The numbers that follow are not calculations or measurements: all are machine-learned estimates of what the specified method would give. Some random noise has been added.

Q: What is the ML-r²SCAN interfacial dopant segregation energy for magnesium at a site normally held by Si placed at the Ni2Si-on-SiGe(110) interface (remark: an idealized interface)? A: -2.2 eV.
The ML-r²SCAN value of the bulk-to-interface segregation energy for Gd5Si3 on Si(111) with tin occupying one Si site at the interface (remark: an idealized interface) is -0.6 eV.
ML-r²SCAN | the aluminum interstitial at the Si(111) face beneath a layer of ZrGe (remark: an idealized interface) | segregation energy per atom (most stable interface position minus a position inside the semiconductor) | about -1.9 eV
Result for gallium substituting for Si at the boundary between Si(110) and a film of La2Ni3 (relaxed from COD 1540869) (remark: an idealized interface), ML-r²SCAN level, best-site segregation energy (interface minus semiconductor interior): about -1.10 eV.
The ML-r²SCAN functional places the solute segregation energy (energy with the dopant at its preferred interface site less that with it in the semiconductor) for an interstitial nickel atom sitting between the Pt2Si film and the SiGe(110) surface (remark: an idealized interface) at -1.4 eV.
Q: What is the ML-r²SCAN dopant segregation energy (best interface site relative to the semiconductor interior, negative if the interface is preferred) for a-Ga0.7La0.3O1.5 on Si(100) with substitutional sulfur on the Si site at the interface (remark: an idealized interface; a learned potential made the glass)? A: about -0.84 eV.
ML-r²SCAN puts the solute segregation energy (energy with the dopant at its preferred interface site less that with it in the semiconductor) for a single carbon atom replacing Ge at the Ge(110) face beneath a layer of ZrSi2 (remark: an idealized interface) at about -1.5 eV.
In the ML-r²SCAN description of selenium on a host lattice site in the interfacial region of HfSi2/Ge(100) (remark: an idealized interface), the segregation energy (negative when the best interface site is more stable than a site inside the semiconductor) is about -3.8 eV.
The entry for the Ag_i defect in the interfacial region of Pt2Si/SiGe(110) (remark: an idealized interface) records the ML-r²SCAN dopant segregation energy (best interface site relative to the semiconductor interior, negative if the interface is preferred) as -1.9 eV.
Property: bulk-to-interface transfer energy (dopant energy at the best interface site minus that in the semiconductor); system: gold at an interstitial site at the plane of contact between NbAu2 (relaxed from COD 1510446) and Si(100) (remark: an idealized interface); ML-r²SCAN value: -1.9 eV.
For interstitial nitrogen at the interface between TaGe2 and Si(100) (remark: an idealized interface), ML-r²SCAN gives the segregation energy (final minus initial energy as the dopant leaves the semiconductor interior for the best interface site) as -2.0 eV.
Property: segregation energy per dopant atom; system: one vanadium atom in an interstitial position at the buried interface of HfRh3-covered Si(110) (remark: an idealized interface); ML-r²SCAN value: -2.9 eV.
The ML-r²SCAN value of the interfacial dopant segregation energy for the tellurium-on-Ge substitution at the interface of Sn on Ge(100) (remark: an idealized interface) is -1.9 eV.
ML-r²SCAN puts the bulk-to-interface transfer energy (dopant energy at the best interface site minus that in the semiconductor) for an interstitial hafnium atom where a-PrYO3 meets Ge(100) (remark: an idealized interface; a learned potential made the glass) at about -4.24 eV.
The entry for the oxygen interstitial at the interface of PtAl2 on Si(110) (remark: an idealized interface) records the ML-r²SCAN energy of segregation (dopant at the optimal interface site minus dopant in the semiconductor) as about -0.6 eV.
Here the segregation energy for one scandium atom in an interstitial position at the interface between Ca5Ge3 and SiGe(110) (remark: an idealized interface) is given by ML-r²SCAN as -2.0 eV.
ML-r²SCAN puts the segregation energy (final minus initial energy as the dopant leaves the semiconductor interior for the best interface site) for an extra scandium atom between lattice sites at the interface that SiGe(100) forms with YSi (remark: an idealized interface) at about -1.94 eV.
The predicted bulk-to-interface transfer energy (dopant energy at the best interface site minus that in the semiconductor) for a single lithium interstitial at the Si(110) face beneath a layer of Y (remark: an idealized interface), using ML-r²SCAN, is -1.9 eV.
